# Neural-network predictions for real and hypothetical materials (not first-principles results)

ZrCu3Ge (P2_1/m, monoclinic) by ML-DFT-r2SCAN → reflectivity (550 nm) 51 %
Sr5Ho8Mn4O21 (I4/m, tetragonal) by ML-r2SCAN+U → elastic constant C33 248 GPa
In3SnSe4 (I4/mmm, tetragonal) by ML-r2SCAN+rVV10 → net magnetization 0.00 μB/atom
YTaNb2O6 (C222_1, orthorhombic) by ML-r2SCAN+rVV10 → ρ 7.5 g cm⁻³
NaSc2Ta3O11 (R-3, rhombohedral) by ML-DFT-r2SCAN → vibrational Helmholtz energy A_vib at 50 K 68 meV/atom
CaUO4 (Pbcm, orthorhombic) by ML-DFT-HSE06 → predicted spin-orbit-corrected direct band-gap energy 3.5 eV
BaSrZnNi3Sb4 (P-6m2, hexagonal) by ML-DFT-r2SCAN → minimum plasma frequency 1.8 eV
Sr4SbPO (I4mm, tetragonal) by ML-DFT-r2SCAN → electron-polaron mass m_pol 0.37 m_0
InSe(0001) [P6_3/mmc]/orthorhombic Sr2Sn(001) interface by ML-r2SCAN+rVV10 → interface dipole (ID) 1.8 eV
Mg2ZnGaFeRh2 (Fm-3m) by ML-DFT-r2SCAN → interband part of Im ε(ω) at a photon energy of 2 eV 19
Ag2GaScSe4 (I-4, tetragonal), vacant scandium site by ML-DFT-HSE06 (remark: further charges may be stable) → (0/-) charge transition level below the CBM 1.4 eV
Sr4VP7Ru4O32 (C2/m) by ML-DFT-HSE06 → sub-gap reflectivity R 0.10